Estimates from a network trained on simulations for known or invented materials (not simulated directly).

Crystal; Method; Remark; n-type Schottky barrier height [eV]
SrSi/AlGaN2(000-1) metal-semiconductor junction; ML-r2SCAN with HSE06 band edges; this method failed a lab check; 2.3